Surrogate-model predictions

{"compound": "hexagonal NbN(10-10) deposited on FeRh(110)", "method": "estimated r²SCAN+rVV10", "work of separation [J m⁻²]": 3.23}
{"compound": "NdPt2(110) deposited on Ga2Se3(010)", "method": "estimated r²SCAN+rVV10", "remark": "this method failed a lab check: work of separation", "work of separation [J m⁻²]": 1.77}
{"compound": "Cr(110) on WSi2(001)", "method": "estimated r²SCAN+rVV10", "remark": "this method has passed no lab check, and failed one on pairs that react", "work of separation [J m⁻²]": 4.01}
{"compound": "P63/mmc Cd(10-10) on I41/amd NbBO4(100)", "method": "estimated r²SCAN+rVV10", "remark": "this method failed a lab check: work of separation", "work of separation [J m⁻²]": 0.81}
{"compound": "Ga(111) deposited on RuAl(110)", "method": "estimated r²SCAN+rVV10", "work of separation [J m⁻²]": 3.54}
{"compound": "P4/mmm PdHg(101) on R32 Ni3Se2(10-11)", "method": "estimated r²SCAN+rVV10", "work of separation [J m⁻²]": 1.23}
{"compound": "I41md TaP(103) on Cmcm TaB(001)", "method": "estimated r²SCAN+rVV10", "work of separation [J m⁻²]": 3.49}
{"compound": "RuSb2(010) deposited on Ca2V2O7(101)", "method": "estimated r²SCAN+rVV10", "work of separation [J m⁻²]": 0.58}
{"compound": "MgI2(0001) deposited on BaSe3(100)", "method": "estimated r²SCAN+rVV10", "work of separation [J m⁻²]": 0.2}
{"compound": "C2/m Ni3Sn4(001) on I-42d AgGaSe2(101)", "method": "estimated r²SCAN+rVV10", "remark": "this method failed a lab check: work of separation", "work of separation [J m⁻²]": 1}
{"compound": "VNi3(101) deposited on MgH2(110)", "method": "estimated r²SCAN+rVV10", "remark": "this method failed a lab check: work of separation", "work of separation [J m⁻²]": 2.84}
{"compound": "Cu2HgSiTe4(110) deposited on SrS2(112)", "method": "estimated r²SCAN+rVV10", "work of separation [J m⁻²]": 0.81}